# Estimates from a network trained on simulations (not first-principles results)

ML-HSE gives Cl on O's site in LiNbO3 (R-3) (remark: further charges may be stable) an ε(1+/0) − E_v of 4.10 eV.